A fitted model's guesses for possibly hypothetical materials (not simulated directly).

At the ML-HSE06+SOC level, the In0.125Ga0.875As0.8125P0.1875/GaAsSb (Sb fraction 0.1875) heterojunction (substrate: In0.6875Al0.3125P(001)) (remark: this method failed a lab check) shows a band offset CBM(GaAs0.8125Sb0.1875) − CBM(In0.125Ga0.875As0.8125P0.1875) of 0.03 eV. According to ML-HSE06+SOC, the In0.0625Ga0.9375As0.625P0.375/In0.4375Al0.125Ga0.4375As0.5P0.5 heterojunction (substrate: GaAs0.4375Sb0.5625(110)) (remark: this method failed a lab check) has a band offset CBM(In0.4375Al0.125Ga0.4375As0.5P0.5) − CBM(In0.0625Ga0.9375As0.625P0.375) of 0.14 eV. According to ML-HSE06+SOC, the GaSb/InAsP (P fraction 0.8125) heterojunction (substrate: In0.75Ga0.25As(110)) (remark: this method failed a lab check) has a band offset CBM(InAs0.1875P0.8125) − CBM(GaSb) of -0.61 eV. At the ML-HSE06+SOC level, the InAlAs (In fraction 0.1875)/AlAs heterojunction (substrate: InP(110)) (remark: this method failed a lab check) shows a band offset CBM(AlAs) − CBM(In0.1875Al0.8125As) of -0.06 eV. At the ML-HSE06+SOC level, the SiGe (Ge fraction 0.15625)/Si0.6875Ge0.1875Sn0.125 heterojunction (substrate: Si0.75Ge0.25(001)) (remark: this method failed a lab check) shows a band offset CBM(Si0.6875Ge0.1875Sn0.125) − CBM(Si0.84375Ge0.15625) of 0.06 eV. At the ML-HSE06+SOC level, Al0.3125Ga0.6875As/In0.75Al0.25P on GaAs(110) (remark: this method failed a lab check) shows a band offset CBM(In0.75Al0.25P) − CBM(Al0.3125Ga0.6875As) of -0.09 eV. At the ML-HSE06+SOC level, the CdSSe (Se fraction 0.9375)/MgSeTe (Te fraction 0.75) heterojunction (substrate: GaSb(001)) (remark: this method failed a lab check) shows a band offset CBM(MgSe0.25Te0.75) − CBM(CdS0.0625Se0.9375) of 1.56 eV. At the ML-HSE06+SOC level, the AlGaAs (Al fraction 0.9375)/In0.0625Al0.5625Ga0.375As0.875P0.125 heterojunction (substrate: GaAs0.875Sb0.125(001)) (remark: this method failed a lab check) shows a band offset CBM(In0.0625Al0.5625Ga0.375As0.875P0.125) − CBM(Al0.9375Ga0.0625As) of 0.14 eV. At the ML-HSE06+SOC level, the Si0.625Ge0.25Sn0.125/SiGe (Ge fraction 0.21875) heterojunction (substrate: Si(001)) (remark: this method failed a lab check) shows a band offset CBM(Si0.78125Ge0.21875) − CBM(Si0.625Ge0.25Sn0.125) of 0.01 eV. At the ML-HSE06+SOC level, the InAsSb (Sb fraction 0.1875)/In0.5Al0.5As0.5Sb0.5 heterojunction (substrate: In0.9375Al0.0625As(001)) (remark: this method failed a lab check) shows a band offset CBM(In0.5Al0.5As0.5Sb0.5) − CBM(InAs0.8125Sb0.1875) of 0.87 eV. At the ML-HSE06+SOC level, the AlGaN (Al fraction 0.625)/In0.125Al0.4375Ga0.4375N heterojunction (substrate: AlN(0001)) (remark: this method failed a lab check) shows a band offset CBM(In0.125Al0.4375Ga0.4375N) − CBM(Al0.625Ga0.375N) of -0.74 eV. According to ML-HSE06+SOC, the AlGaN (Al fraction 0.5625)/In0.125Al0.25Ga0.625N heterojunction (substrate: GaN(10−10)) (remark: this method failed a lab check) has a band offset CBM(In0.125Al0.25Ga0.625N) − CBM(Al0.5625Ga0.4375N) of -0.65 eV. According to ML-HSE06+SOC, Hg0.0625Mg0.9375S/AlAs0.375Sb0.625 on GaAs(110) (remark: this method failed a lab check) has a band offset CBM(AlAs0.375Sb0.625) − CBM(Hg0.0625Mg0.9375S) of -0.14 eV. At the ML-HSE06+SOC level, the InGaAs (In fraction 0.625)/ZnCdSe (Zn fraction 0.9375) heterojunction (substrate: InP(001)) (remark: this method failed a lab check) shows a band offset CBM(Zn0.9375Cd0.0625Se) − CBM(In0.625Ga0.375As) of 0.62 eV. At the ML-HSE06+SOC level, the ZnCdSe (Zn fraction 0.5625)/Cd0.6875Mg0.3125S0.875Se0.125 heterojunction (substrate: Zn0.625Cd0.375Se(001)) (remark: this method failed a lab check) shows a band offset CBM(Cd0.6875Mg0.3125S0.875Se0.125) − CBM(Zn0.5625Cd0.4375Se) of 0.06 eV. According to ML-HSE06+SOC, the In0.5Al0.5As0.75Sb0.25/In0.5Al0.5As0.75P0.25 heterojunction (substrate: InP(001)) (remark: this method failed a lab check) has a band offset CBM(In0.5Al0.5As0.75P0.25) − CBM(In0.5Al0.5As0.75Sb0.25) of 0.04 eV. According to ML-HSE06+SOC, In0.125Al0.375Ga0.5N/Al0.75Ga0.25N on Al0.5Ga0.5N(10−10) (remark: this method failed a lab check) has a band offset CBM(Al0.75Ga0.25N) − CBM(In0.125Al0.375Ga0.5N) of 0.83 eV. At the ML-HSE06+SOC level, Ga0.4375Al0.5625P/Al0.375Ga0.625P on GaP(001) (remark: this method failed a lab check) shows a band offset CBM(Al0.375Ga0.625P) − CBM(Ga0.4375Al0.5625P) of 0.12 eV. At the ML-HSE06+SOC level, the In0.3125Ga0.6875As0.75P0.25/InGaP (In fraction 0.1875) heterojunction (substrate: GaAs(001)) (remark: this method failed a lab check) shows a band offset CBM(In0.1875Ga0.8125P) − CBM(In0.3125Ga0.6875As0.75P0.25) of 0.35 eV. At the ML-HSE06+SOC level, the InGaAs (In fraction 0.3125)/Al0.625Ga0.375As0.8125P0.1875 heterojunction (substrate: GaP0.3125Sb0.6875(001)) (remark: this method failed a lab check) shows a band offset CBM(Al0.625Ga0.375As0.8125P0.1875) − CBM(In0.3125Ga0.6875As) of 0.60 eV. At the ML-HSE06+SOC level, the InAlAs (In fraction 0.8125)/InPSb (Sb fraction 0.25) heterojunction (substrate: InP(001)) (remark: this method failed a lab check) shows a band offset CBM(InP0.75Sb0.25) − CBM(In0.8125Al0.1875As) of 0.13 eV. At the ML-HSE06+SOC level, the In0.625Al0.1875Ga0.1875As/Al0.6875Ga0.3125As0.3125Sb0.6875 heterojunction (substrate: ZnS0.25Te0.75(001)) (remark: this method failed a lab check) shows a band offset CBM(Al0.6875Ga0.3125As0.3125Sb0.6875) − CBM(In0.625Al0.1875Ga0.1875As) of 0.89 eV. At the ML-HSE06+SOC level, the GaAsSb (Sb fraction 0.5)/InGaAs (In fraction 0.625) heterojunction (substrate: InP(001)) (remark: this method failed a lab check) shows a band offset CBM(In0.625Ga0.375As) − CBM(GaAs0.5Sb0.5) of -0.54 eV. At the ML-HSE06+SOC level, CdS0.75Te0.25/In0.5Ga0.5As on Al0.1875Ga0.8125Sb(001) (remark: this method failed a lab check) shows a band offset CBM(In0.5Ga0.5As) − CBM(CdS0.75Te0.25) of -0.33 eV.